Every entry in this file is a machine-learned estimate of what the listed functional would return, not a calculated or measured result. Some random noise has been added.

As for interstitial F next to interstitial Zr in hexagonal La2O3 (P-3m1), the E<sub>b</sub> (energy cost of separating the pair) for neutral pair from neutral constituents with ML-estimated DFT-HSE06 comes out at 4.2 eV.
For Sc on Si's site next to interstitial Na in Si2N2O (Cmc21), the association energy (neutral defects, positive means attraction) at the ML-estimated DFT-HSE06 level of theory is 5.7 eV.
We report the ML-estimated DFT-HSE06 E_b (neutral pair from neutral constituents, positive means attraction) for the N interstitial next to an As dopant on an O site (N_i–As_O) in A-La2O3 as about 1.14 eV.
ML-estimated DFT-HSE06 pairing energy (positive if bound) for neutral pair from neutral constituents for a Br dopant on an As site adjacent to a Ru dopant on an Al site in B3 aluminium arsenide: 0.37 eV.
[ML-estimated DFT-HSE06] The pair binding energy (neutral pair from neutral constituents, positive means attraction) for O incorporated on the N sublattice paired with Te incorporated on the N sublattice (O_{N}–Te_{N}) in β-Si3N4 (P63/m) is 1.18 eV.
For B on the W sublattice paired with a vacancy on the W sublattice at nearest-neighbour distance in tungsten disulfide monolayer (remark: all defects neutral), the defect-pair binding energy at the ML-estimated DFT-HSE06 level of theory is about 1.5 eV.
As for the Co_{Ga}-Cr_{Ga} associate in CuAu-I ordered In₀.₅Ga₀.₅As (P-4m2, tetragonal, long-range-ordered alloy), the E_bind (isolated defects minus complex) for neutral defects with ML-estimated DFT-HSE06 comes out at 0.54 eV.
